Estimates, from a fitted model

# ML-estimated thermal conductivity [W/(m K)]; ML-estimated Hill shear modulus [GPa]; ML-estimated formation enthalpy [eV/atom]; ML-estimated bulk modulus K [GPa]; ML-estimated Debye characteristic temperature [K]
cubic KSbTe₂ (No. 225) = 0.79 13.8 -0.56 25.1 165
GePbSe2 = 0.69 14.8 -0.41 38.9 165
Yb₀.₀₂MgSiTe₀.₀₀₁₅N₂O₀.₀₂₈₅ = 18.5 106 -1.42 181 862
Sr₀.₂₅Ca₀.₇₅Ti₂O₅ = 2.47 70 -3.37 137 568
NaLu(WO4)2 (C2/c) = 2.86 41.0 -2.66 119 315
LaSmSe₃ = 1.11 30.7 -2.19 67 232
hexagonal Zr₃As₄ (No. 176) = 3.32 58 -1.14 118 331
MgGeSb₂ = 6.5 19.7 -0.16 49.0 233